Properties predicted by machine learning (not calculations)

Calculations on Ag$_{10}$Ga$_{15}$Cr$_{3}$Y$_{5}$Ge$_{2}$ [P4/mmm] with ML-DFT-r2SCAN yield a cohesive energy per atom of 3.41 eV/atom.
With ML-DFT-r2SCAN, we obtain for CoSr$_{2}$TeO$_{6}$ [C2/m] an electron-polaron mass m$_{pol}$ of 0.60 m_0.
With ML-r²SCAN+rVV10 and r²SCAN, we obtain for SrAs$_{2}$S$_{4}$ [P1] a highest figure of merit for piezoelectric energy harvesting of 2.68 GPa.
Calculations on Sr$_{3}$Rh$_{2}$Ca$_{4}$ [C2/m] with ML-DFT-r2SCAN yield an elastic modulus c$_{33}$ of 33 GPa.
With ML-DFT-r2SCAN, we obtain for Hf5In3 [P4/mmm] an unscreened plasma energy (minimum over polarisation directions) of 2.28 eV.
With ML-DFT-r2SCAN, we obtain for Au$_{9}$Zn$_{2}$Ba$_{3}$ [Immm] a DOS at E$_{F}$ of 0.309 per eV per atom.
Calculations on holmium sesquioxide (Ho$_{2}$O$_{3}$) [R-3c] (at 300 K) with ML-DFT-r2SCAN yield a κ$_{L}$,c of 13.7 W m⁻¹ K⁻¹.
With ML-DFT-r2SCAN, we obtain for Pd$_{2}$Y$_{2}$Sr [P4/mbm] (remark: probably metallic, and in good metals electrons carry most of the heat) a minimal lattice thermal conductivity (k$_{min}$) of 0.422 W m⁻¹ K⁻¹.
With ML-DFT-r2SCAN, we obtain for Au$_{4}$K [C2/m] a L* value of 75.3.
With ML-DFT-r2SCAN, we obtain for AmCa [Pm-3m] a Pugh's ratio B/G of 1.68.
Calculations on zinc(II) fluoride (ZnF$_{2}$) [Fm-3m] with ML-DFT-r2SCAN yield a net magnetization of 0.000 μ_B/atom.
Calculations on the L-Mg$_{2}$NF (001)/PbFCl-type BaHCl (001) heterointerface with ML-r²SCAN+rVV10 with HSE06 band edges yield a conduction band step from BaHCl to Mg$_{2}$NF of 0.73 eV.